These calculated values have been blurred a little, so none is exact

We ran approximate HSE06 on a Fe atom occupying a Ga site paired with O on the N site in wurtzite GaN [P63mc] and found that its binding energy, neutral complex from neutral partners is 1.27 eV.

We ran approximate HSE06 on substitutional Sr on the Hf site in the first coordination shell of a single N atom replacing O in ferroelectric orthorhombic HfO2 and found that its complex binding energy for total charge -2 is 0.17 eV.

When P on In's site next to Zn on In's site in zinc-blende InP [F-43m] is calculated with approximate HSE06, the complex binding energy with E_F at mid-gap is 0.74 eV.

We ran approximate HSE06 on the nearest-neighbour pair of a single S vacancy and the S monovacancy in zinc-blende ZnS [F-43m] and found that its energy lowering upon pairing, v_S(-1) + v_S(-1) → v_S–v_S(-2) is 0.78 eV.

When a nearest-neighbor pair of an extra, interstitial H atom and S at an As site in In0.5Ga0.5As, with In and Ga in alternate (001) planes (the real alloy is mostly random) is calculated with approximate HSE06, the neutral-state association energy is 1.46 eV.

We ran approximate HSE06 on a complex of S on the Si site and the Si vacancy in Si-I and found that its neutral complex dissociation energy is 3.18 eV.

When N at a site normally held by O as a nearest neighbour of F at an interstitial site in InGaZnO4 [P2/m] (an ordered alloy) is calculated with approximate HSE06 (remark: N_O–F_i can rearrange into a lower defect; F_i can rearrange into a lower defect), the pair binding energy (N_O(-1) + F_i(-1) → N_O–F_i(-2)) is -0.6 eV.

When Ge on In's site next to Sn on In's site in bixbyite In2O3 [Ia-3] is calculated with approximate HSE06, the neutral binding energy is -0.71 eV.

When the C_Al-O_i pair in alpha-Al2O3 is calculated with approximate HSE06, the binding energy for C_Al(+1) + O_i(0) → C_Al–O_i(+1) is 0.66 eV.

When Al on the Si sublattice and a single Ti atom replacing Si on neighbouring sites in 4H-SiC [P63mc] is calculated with approximate HSE06 (remark: a level of Al_Si(0) may be missing), the neutral-state association energy is 0.16 eV.

We ran approximate HSE06 on In on Ga's site next to interstitial Li in zinc-blende GaAs and found that its neutral binding energy is -0.15 eV.

When Ge at a site normally held by Si in the first coordination shell of a single O vacancy in α-quartz SiO2 is calculated with approximate HSE06 (remark: the host may rearrange around Ge_Si–v_O(-2)), the pair binding energy at total charge -2 is 2.58 eV.

When Si on Ge's site next to Si on Ge's site in rutile GeO2 is calculated with approximate HSE06, the energy gain upon Si_Ge(0) + Si_Ge(0) → Si_Ge–Si_Ge(0) is -0.06 eV.

When a complex of an Al atom occupying a Zr site and a V_O vacancy in baddeleyite (ZrO2) is calculated with approximate HSE06, the binding energy (positive if they attract) (Al_Zr(-1) + v_O(+1) → Al_Zr–v_O(0)) is 0.33 eV.

When Ta at a site normally held by Hf in the first coordination shell of one Y atom in place of a host Hf atom in Hf0.5Zr0.5O2 in hafnia's polar orthorhombic form, with Hf and Zr in alternate (001) planes is calculated with approximate HSE06, the association energy for Ta_Hf(+1) + Y_Hf(-1) → Ta_Hf–Y_Hf(0) is 0.43 eV.

We ran approximate HSE06 on an interstitial H atom in the first coordination shell of a vacant O site in antiferrodistortive SrTiO3 (remark: sensitive to the host's soft mode; the perfect host can distort, which the reference lacks; the atom fills the vacancy) and found that its binding energy of the neutral pair is 2.13 eV.

When As on Te's site next to As on Te's site in zinc-blende CdTe is calculated with approximate HSE06 (remark: the host may rearrange around As_Te(+1)), the binding energy (positive if they attract) (As_Te(+1) + As_Te(+1) → As_Te–As_Te(+2)) is 0.46 eV.

We ran approximate HSE06 on one Y atom in place of a host Zr atom directly beside Y on the Zr sublattice in zircon (ZrSiO4) and found that its binding energy when E_F lies at mid-gap is -0.17 eV.

We ran approximate HSE06 on Mg on Cu's site next to Mg on Cu's site in Cu2O [Pn-3m] (remark: the host may rearrange around Mg_Cu–Mg_Cu(0)) and found that its energy gain upon Mg_Cu(0) + Mg_Cu(0) → Mg_Cu–Mg_Cu(0) is 1.61 eV.

We ran approximate HSE06 on a single W vacancy paired with one O atom in place of a host S atom at nearest-neighbour distance in tungstenite (WS2) [P63/mmc] (remark: O_S–v_W(-3) may not be converged; v_W(-3) may not be converged) and found that its binding energy for O_S(0) + v_W(-3) → O_S–v_W(-3) is 0.92 eV.

When the Zn_Al-V_N complex in wurtzite AlN [P63mc] is calculated with approximate HSE06, the fixed-charge binding energy (q = -2) is -0.38 eV.

We ran approximate HSE06 on the Zn-on-Ga substitution directly beside Ga at a site normally held by Sb in zinc-blende GaSb (remark: Ga_Sb(0) may not be converged) and found that its binding energy (positive if they attract) (Fermi level at the valence band's top) is 0.33 eV.

We ran approximate HSE06 on B on Si's site next to interstitial O in zinc-blende SiGe (an ordered alloy) (remark: B_Si(-1) can rearrange into a lower defect) and found that its neutral binding energy is -0.28 eV.

We ran approximate HSE06 on a Hf atom occupying a Ga site beside Fe at a Ga site in β-Ga2O3 [C2/m] and found that its energy lowering upon pairing, Fe_Ga(-1) + Hf_Ga(+1) → Fe_Ga–Hf_Ga(0) is 0.67 eV.